Estimated by a model fitted to DFT

Compound; Functional; Remark; Ideal work of separation [J/m²]
D022 NbGa3(001) on L12 HfIr3(100); surrogate r²SCAN+rVV10; -; 6.07
cubic K2SiF6(110) on orthorhombic Na2PtO2(010); surrogate r²SCAN+rVV10; -; 0.47
Li(110) coating on SnO2(101); surrogate r²SCAN+rVV10; this method failed a lab check: a work of adhesion's change between two substrates; 3.59
tetragonal Sn(100) on emplectite BiCuS2(001); surrogate r²SCAN+rVV10; this method failed a lab check: work of separation; 0.52
L12 ScRh3(110) on cubic AgBr(110); surrogate r²SCAN+rVV10; this method failed a lab check: work of separation; 2.04
Ag(111) coating on Co-terminated CoSi(111); surrogate r²SCAN+rVV10; this method has passed no lab check, and failed one on pairs that react; 2.14
Pbcn W2C(010) on Pnma GdAlO3(110); surrogate r²SCAN+rVV10; this method failed a lab check: work of separation; 2.6
cubic AcH2(110) on cubic Ir3Ge7(110); surrogate r²SCAN+rVV10; -; 2.03
fcc Rh(100) on hexagonal ZrNi3(10-10); surrogate r²SCAN+rVV10; -; 5.26
cubic PtAl(110) on tetragonal VNi3(112); surrogate r²SCAN+rVV10; -; 3.69
bcc W(110) on zinc-blende BeTe(110); surrogate r²SCAN+rVV10; this method failed a lab check: work of separation; 2.16
orthorhombic CuTe(001) on rhombohedral Al2O3(0001); surrogate r²SCAN+rVV10; this method failed a lab check: work of separation; 0.35
orthorhombic InS(100) on orthorhombic Sr2Ta2O7(010); surrogate r²SCAN+rVV10; -; 0.46
P63/mmc NiAs(10-10) on P213 RuGe(100); surrogate r²SCAN+rVV10; this method failed a lab check: work of separation; 2.21
tetragonal MoO2(100) on thortveitite-type In2Si2O7(010); surrogate r²SCAN+rVV10; this method failed a lab check: work of separation; 0.55
wurtz-stannite AgCd2GaS4(110) on hexagonal InN(10-10); surrogate r²SCAN+rVV10; -; 1.18
I41/a BaMoO4(101) on Cmc21 Mg2PN3(100); surrogate r²SCAN+rVV10; -; 1.1
cubic C(100) on orthorhombic GeAsSe(001); surrogate r²SCAN+rVV10; -; 0.59
P63/mmc Ti(10-10) on Fddd TiSi2(010); surrogate r²SCAN+rVV10; -; 4.55
CsCl-type NdCd(100) on cubic NiMnSb(100); surrogate r²SCAN+rVV10; -; 2.94
orthorhombic Ru5Si3(110) on orthorhombic VB(001); surrogate r²SCAN+rVV10; -; 5.61
fcc Au(110) on hexagonal AgCoO2(10-10); surrogate r²SCAN+rVV10; this method failed a lab check: work of separation; 1.29
cubic ZnSe2(110) on tetragonal CdSnAs2(110); surrogate r²SCAN+rVV10; -; 0.74
Pbca HfO2(010) on R-3m Bi2Te2Se(0001); surrogate r²SCAN+rVV10; -; 0.38